Estimates for ideal, clean interfaces

Formula	Theory	Remark	W_sep [J/m^2]
zinc blende-type BN(110)–Sn(100) interface	ML-r²SCAN+rVV10	this method failed its lab check	0.5
tetragonal FePt(100) on MgCu2-type YPt2(110)	ML-r²SCAN+rVV10	-	4.3
B1 NaH(100) on trirutile MgSb2O6(001)	ML-r²SCAN+rVV10	-	1.3
tetragonal NbP(103) on tetragonal Pd4Se(100)	ML-r²SCAN+rVV10	-	3.3
orthorhombic PbCl2(001) on rhombohedral Ga2O3(0001)	ML-r²SCAN+rVV10	-	0.7
tetragonal Zr2Ni(101) on oP10-CrB4(100)	ML-r²SCAN+rVV10	-	5.5
B2 ThTe(111) on full-Heusler Co2FeAl(111)	ML-r²SCAN+rVV10	-	3.8
B3 AlSb(110) on cubic PrN(100)	ML-r²SCAN+rVV10	-	0.8